# Neural-network predictions for known or invented materials (not calculations)

ML-r2SCAN+rVV10 predicts that the (1 0 0) surface plane of cesium orthotitanate (Cs₄TiO₄) (P4₂/n, No. 86) has an ionization energy of 2.75 eV. ML-DFT (r2SCAN) predicts that the (20-1) surface of Mg5HgO6 (C2/m) has an ionization energy of 5.06 eV. ML-DFT (r2SCAN) predicts that the (100) surface of CsHgInSe3 (C2/c) has an ionization energy of 4.78 eV. ML-DFT (r2SCAN) gives a (10-11)-oriented KInTe₂ surface (R-3m, No. 166) an ionization energy of 4.55 eV. ML-DFT (r2SCAN) gives a (1 1 0)-oriented Fr₂IrTe₂ surface (C2/m, No. 12) an ionization energy of 2.59 eV. ML-r2SCAN+rVV10 gives a (10-12)-oriented Na₂TaAg₃Te₄S₃ surface (P3, No. 143) an ionization energy of 4.79 eV. ML-DFT (r2SCAN) gives the (100) surface of AlB3As4 (I-42m) an ionization energy of 5.19 eV. ML-DFT (r2SCAN) predicts that a (3 1 0)-oriented La₄S₇ surface (I-42m, No. 121) has an ionization energy of 4.56 eV. ML-r2SCAN+rVV10 predicts that a (1 3 0)-oriented AgZnGaSe₃ surface (C222₁, No. 20) has an ionization energy of 5.86 eV. ML-DFT (r2SCAN) gives a (0 1 0)-oriented C₇H₁₅NO₃ surface (P2₁, No. 4) an ionization energy of 5.62 eV. ML-DFT (r2SCAN) predicts that a (1 1 1)-oriented Ca₅Al₂P₆ surface (Pbam, No. 55) has an ionization energy of 3.62 eV. ML-r2SCAN+rVV10 predicts that the (101) surface of Mg4Be4Al4Cu3NiS16 (P-1) has an ionization energy of 5.24 eV. ML-DFT (r2SCAN) predicts that a (1 1 1)-oriented V₂PbO₄ surface (Fd-3m, No. 227) has an ionization energy of 3.19 eV. ML-r2SCAN+rVV10 predicts that a (1 0 0)-oriented TaVO₅ surface (Pnma, No. 62) has an ionization energy of 8.63 eV. ML-DFT (r2SCAN) predicts that a (1 1 0)-oriented Cs₃Lu₄B₉Te₂O₁₉ surface (P2₁2₁2₁, No. 19) has an ionization energy of 4.28 eV. ML-DFT (r2SCAN) gives the (010) surface of RbAl2O(GaO3)2 (Pnma) an ionization energy of 5.21 eV. ML-DFT (r2SCAN) gives a (1 1 1)-oriented YSiO₃F surface (C2/m, No. 12) an ionization energy of 6.70 eV. ML-r2SCAN+rVV10 predicts that a (1 1 1)-oriented K₂LaSbTe₄ surface (P2/m, No. 10) has an ionization energy of 4.60 eV. ML-DFT (r2SCAN) gives the (100) surface of BaSrAgInP2H2 (Pmna) an ionization energy of 3.94 eV. ML-r2SCAN+rVV10 predicts that a (0 1 3)-oriented Mg₂ZnS₃ surface (Imm2, No. 44) has an ionization energy of 6.59 eV. ML-r2SCAN+rVV10 predicts that a (1 2 0)-oriented Na₃SbH₂₈C₂₂O₁₇ surface (Pnma, No. 62) has an ionization energy of 5.62 eV. ML-DFT (r2SCAN) predicts that the (0001) surface of AlBO3 (P-62c) has an ionization energy of 7.15 eV. ML-r2SCAN+rVV10 predicts that a (10-11)-oriented Tl₂ScInS₄ surface (P-3m1, No. 164) has an ionization energy of 5.00 eV. ML-r2SCAN+U+rVV10 predicts that the (0001) surface of NiSiO3 (R-3) has an ionization energy of 5.48 eV.